Machine-learning estimates, not calculations

[estimated r2SCAN+rVV10] MgAg(111)/CuAu3(100) junction: interface separation energy = 2.9 J/m2
[estimated r2SCAN+rVV10] VN(100)/PtF4(010) junction (remark: this method failed a lab check: work of separation): interface separation energy = 2.9 J/m2
[estimated r2SCAN+rVV10] R-3m Sb(0001) on P-4m2 Ga2AsP(100) [zincblende (110)] (remark: this method failed a lab check: work of separation): interface separation energy = 0.4 J/m2
[estimated r2SCAN+rVV10] Fe2B(211)/BaMgF4(010) junction (remark: this method failed a lab check: work of separation): interface separation energy = 0.4 J/m2
[estimated r2SCAN+rVV10] NbC(100)/GeSe(100) junction (remark: this method failed a lab check: work of separation): interface separation energy = 0.7 J/m2
[estimated r2SCAN+rVV10] KHoS2(10-11)/SnS(100) junction: interface separation energy = 0.3 J/m2
[estimated r2SCAN+rVV10] MoP(10-10)/Ti9Se2(100) junction: interface separation energy = 4.3 J/m2
[estimated r2SCAN+rVV10] I41/amd WB(001) on P4/mbm RbAlF4(001) (remark: this method failed a lab check: work of separation): interface separation energy = 0.2 J/m2
[estimated r2SCAN+rVV10] V(100)/SiSe2(010) junction (remark: this method failed a lab check: work of separation): interface separation energy = 2.7 J/m2
[estimated r2SCAN+rVV10] CoSi(110)/Al(110) junction: interface separation energy = 2.4 J/m2
[estimated r2SCAN+rVV10] P213 PtAl(100) on P6/mmm YCo5(10-10): interface separation energy = 3.2 J/m2
[estimated r2SCAN+rVV10] Pnma Pt2Ge3(001) on Im-3m W(110): interface separation energy = 3.7 J/m2
[estimated r2SCAN+rVV10] film of NiAl(110) on WC-terminated ζ-Fe2N-type W2C(110) (remark: this method has passed no lab check, and failed one on pairs that react): work of interfacial separation per unit area = 3.3 J/m2
[estimated r2SCAN+rVV10] MgAg(100)/TeO2(101) junction (remark: this method failed a lab check: work of separation): interface separation energy = 2.6 J/m2
[estimated r2SCAN+rVV10] Cmcm ZrSi2(001) on Im-3m Fe(110): interface separation energy = 3.8 J/m2
[estimated r2SCAN+rVV10] Pnma TiB(210) on Fm-3m KCl(100) (remark: this method failed a lab check: work of separation): interface separation energy = 0.7 J/m2
[estimated r2SCAN+rVV10] TiSe2(0001)/SrHg(111) junction: interface separation energy = 1.4 J/m2
[estimated r2SCAN+rVV10] Th(111)/Mo5Si3(101) junction: interface separation energy = 3.4 J/m2
[estimated r2SCAN+rVV10] TiAl3(112)/CoPt(100) junction: interface separation energy = 4.1 J/m2
[estimated r2SCAN+rVV10] Ni2Si(100)/MgAu(110) junction: interface separation energy = 2.6 J/m2
[estimated r2SCAN+rVV10] Pm-3m YMg(110) on P21/m PbTi3O7(100) (remark: this method failed a lab check: work of separation): interface separation energy = 3 J/m2
[estimated r2SCAN+rVV10] rhombohedral CuAlO2(11-20)/WSe2(0001) junction: interface separation energy = 0.4 J/m2
[estimated r2SCAN+rVV10] PdTe(10-10)/TaC(100) junction: interface separation energy = 1 J/m2
[estimated r2SCAN+rVV10] I4/mmm HfH2(101) on P4/mmm TiAl(001): interface separation energy = 3.7 J/m2